{"formula": "Mg2Al6CdO12", "sg": "Fm-3m", "xc": "ML-DFT (r2SCAN)", "ε_elec from r2SCAN": 3.09}